1L-ZrSe₂ supported on ZrC(100)
functional: ML-r2SCAN+rVV10
unrelaxed interfacial cleavage energy: 0.8 J m⁻²

tetragonal Al₄InTi₅ in P4/mmm, (110)-oriented surface
functional: ML-r²SCAN
WF: 4.1 eV

hexagonal trisodium phosphide in P6₃/mmc, (10-10)-oriented surface, from the bulk band edges
functional: ML-r²SCAN
IP: 2.7 eV

amorphous SiO2/HfO2 with an oxide layer of 75% Cs and 25% Dy
functional: ML-r²SCAN
remark: a learned potential made the glass; this method failed a lab check; the HfO2 is largely crystalline
V_th shift: -1.77 V